Rough figures, taken from calculations and perturbed at random.

If you need the minimum computed energy of the pair at 3.74 Å relative to the pair at its shortest separation (total charge -2) for the Ca_Ga–C_N pair in gallium nitride, approximate r2SCAN gives -1.0 eV.
For the Cl_O–Be_Ga pair in beta-gallium oxide, approximate HSE06 gives the (+2/+1) double donor level below the conduction band as about 3.67 eV.
Using approximate HSE06, we find that the binding energy for C_O′ + C_O′ → (C_O-C_O)′′ (isolated defects minus complex) for the C_O–C_O pair in hafnium oxide (Pca21) (remark: a level of C_O–C_O may be missing) is 2.93 eV.
Evaluating the conduction band discontinuity ΔEc (positive if higher in GaSe) for a vertical gallium selenide/BiITe heterostructure of monolayers with approximate r²SCAN+rVV10 with HSE06 band edges gives about 1.38 eV.
Next is Be on Ga's site next to Li on Ga's site in wurtzite GaN (P63mc) (remark: the host may rearrange around Be_Ga–Li_Ga(0)), where approximate HSE06 puts the metastable (0/-1) acceptor level below the conduction band at about 2.05 eV.
Approximate HSE06 + spin-orbit coupling puts the conduction band discontinuity ΔEc (positive if higher in Al0.4375Ga0.5625Sb) for the In0.3125Al0.0625Ga0.625Sb–AlxGa1−xSb (x = 0.4375) heterointerface grown on Al0.5Ga0.5Sb(001) at about 0.25 eV.
For the Cu_i–Ge_Si pair in α-quartz silica, approximate PBE0 gives the (+2/+1) double donor level above the valence band as about 1.21 eV.
With approximate r²SCAN with HSE06 band edges, the hole barrier height for nickel triphosphide/gallium nitride (0001) (remark: this method failed its lab check) is about 2.69 eV.
Entry for In0.5Al0.5P on (001) In0.5Ga0.5P with Bi substitution for P at the interface (at a coverage of 1.55 × 10¹⁴ atoms cm⁻²): approximate HSE06 bulk-to-interface segregation energy ΔE_seg (In0.5Al0.5P bulk reference) = -0.20 eV.
We consider the point defect Y_Ca in calcium fluoride (Fm-3m), for which the approximate r2SCAN metastable (+1/0) donor level above the valence band is 7.56 eV.
Modelling a tetragonal magnesium fluoride (110)/stannite Cu2CdSnTe4(001) heterostructure with approximate r²SCAN+rVV10 with HSE06 band edges, one finds that the conduction band discontinuity ΔEc (positive if higher in MgF2) is 1.69 eV.
Based on approximate r2SCAN, the shift of the VBO and CBO (AlN − GaN) for substitutional Sc on the Al or Ga site at the AlN/GaN(0001) heterointerface (at a coverage of 0.71 × 10¹⁴ atoms cm⁻²) is estimated at about 0.01 eV.
For the W_sep (unrelaxed) of a largely disordered Hf3Ba electrode on a-ZrO2 (remark: a learned potential made the glass), approximate r2SCAN yields 4.22 J/m².
As for the O_i–v_Si pair in β-silicon nitride (P63/m) (remark: v_Si–O_i(-2) can rearrange into a lower defect; v_Si–O_i can rearrange into a lower defect; v_Si can rearrange into a lower defect; the host may rearrange around O_i(-2)), the binding energy for EF = Ev + Eg/2 (isolated defects minus complex) with approximate HSE06 comes out at about 0.77 eV.
Approximate r²SCAN+rVV10 with HSE06 band edges | a vertical phosphorene/antimonene heterostructure of monolayers | conduction band discontinuity ΔEc (positive if higher in phosphorene) | about -0.4 eV
Approximate HSE06 puts the binding energy for neutral pair from neutral constituents (isolated defects minus complex) for C on O's site next to Cl on O's site in α-Al2O3 (R-3c) at about 5.38 eV.
